ML-r²SCAN predicts that Zr₅Al₆Zn (Immm) has a hyperbolic bandwidth of 0.000 eV.

ML-r2SCAN+U gives MgPSiO5 (P1) a net spin moment of 0.000 μB per atom.